Formula & Space group & Case & Functional & Remark & Result \\
\hline
amorphous Ge–Si–Sb–Te–Se (33 at.% Ge, 10 at.% Si, 10 at.% Sb, 32 at.% Te and 15 at.% Se) & - & - & ML-r2SCAN+D3 & a learned potential made the glass & formation energy 0.0 eV/atom \\
Ti3Cu4Al2 & #63 & - & ML-r2SCAN meta-GGA & - & shear modulus 70 GPa \\
PtIn4 & #123 & - & ML-r2SCAN meta-GGA & - & formation energy -0.3 eV per atom \\
Li4Mo3S5 & #2 & - & ML-r2SCAN meta-GGA & - & estimated band gap 1.6 eV \\
AgGeAsS & #29 & (010) surface plane & ML-r2SCAN meta-GGA & - & adsorption energy of H by r2SCAN 0.9 eV \\
Si0.25Ge0.75/Si0.34375Ge0.5625Sn0.09375 on Al0.0625Ga0.9375As(110) & - & - & ML-HSE06 + SOC & this method failed a lab check & hole barrier from the first layer into the second -0.1 eV \\
Rb4NaGaBrCl5 & R-3m & - & ML-r2SCAN+rVV10 & - & electron effective mass 0.9 electron masses \\
Zn5In2S8 & #119 & (001) surface plane & ML-r2SCAN meta-GGA & - & surface energy 0.6 J/m² \\
Ra2PtO4 & P-62m & (10-10) surface & ML-r2SCAN meta-GGA & - & ionization energy 2.5 eV \\
ScRu/6H-SiC (000-1) metal-semiconductor junction & - & - & ML-r2SCAN meta-GGA & - & interface energy 1.1 J/m² \\
hexagonal molybdenum disulfide (0001)/cubic Cu3VS4 (100) & - & - & ML-r2SCAN+rVV10 with HSE06 band edges & - & valence offset (film less substrate) -0.4 eV \\
barium titanate/La0.5Y0.5Al0.75Lu0.25O3 heterojunction, pseudomorphic on Sr0.5Pb0.5SnO3(001) & - & - & an ML model of a dielectric-dependent hybrid + SOC & this method failed a lab check & hole barrier from the first layer into the second 0.2 eV \\